Estimates, from a fitted model

Columns: ML-estimated ε_0; ML-estimated thermal conductivity κ [W/(m K)]; ML-estimated hardness [HV]; ML-estimated modulus of elasticity [gigapascals]
Ba5As3ClO9 10.6, 1.3, 270, 58
Zn2CuGe2O7 9.3, 4.5, 800, 128
Ba2NiO9Se3 9.5, 1.5, 310, 60
Sr2TmNbO6 27.6, 2.5, 800, 197
Eu2W4O11 20.9, 3.5, 900, 170
NaZnTaO4 (space group R-3) 12.1, 2.0, 559, 97
LiLaGeO4 14.1, 2.8, 654, 133
Al2CoS4 10.6, 3.0, 510, 92
Sr3O4 12.5, 2.8, 460, 111
Ag3ClN2O6 (space group P212121) 7.7, 0.57, 59, 21.0
Sr4BiP3O10 (space group Cm) 12.3, 1.3, 515, 85
Na2CaPtO4 (space group Fm-3m) 9.7, 3.9, 513, 127
Ba5Ta2Nb2Se15 29.8, 0.40, 210, 47.7
CuS4Sm2 17.3, 1.3, 370, 89
NdHoO3 (space group Pnma) 23.3, 2.2, 736, 187
CaLaAlO4 20.0, 3.6, 900, 210